Estimates, from a fitted model

ML-estimated stiffness coefficient C13 [GPa]:
PrRhCd₅ (P4/mmm) 54
Co3Ge 110
Na₂MgP₂S₇ 15
Hf₃In 76
TiB₁.₇₇₃Al₀.₁₉₇ 90
P₀.₂₅Sb₀.₇₅ 28
Ca3SnF10 46
O₀.₂S₀.₈P 8
BaNa₂S₂ 22
Na₃TlAs₂F₁₆ 14
ZrSeS₀.₇₅O₀.₂₅ 16
Nb₅Ge₂Sb 110
Ho₀.₉₆Sc₀.₀₄ 22
Sr₂HfO₄ 69
Nd₃Al₄In₃S₁₅ 40
Fe(SbS3)2 21
SrMg(CO3)2 55
Os₀.₆Te₀.₄O₂ 73
CsZnCl₃ 8
Ca₀.₂₅Ce₀.₇₅ 15
SrBrCl (P4/nmm) 24
TbNi2Nb2C 110
CaS₂ 26
TiGe 71